A fitted model's guesses for known or invented materials

cubic lanthanum monosulfide (100)/α-Zn2SiO4(11-20) contact by ML-r²SCAN+rVV10 with HSE06 band edges (remark: this method failed a lab check) -> barrier height Φ_Bn 0.80 eV
AsSi3 (No. 141) by ML-r2SCAN -> compression modulus 81 GPa
a-Nb2O5-SnO2 (47.3 mol% SnO2, balance Nb2O5) by ML-r²SCAN+rVV10 (remark: a learned potential made the glass) -> formation energy -2.54 eV/atom
solid solution of chlorine in molybdenum at a temperature of 750 K by ML-r2SCAN -> Gibbs energy of GB segregation -2.22 eV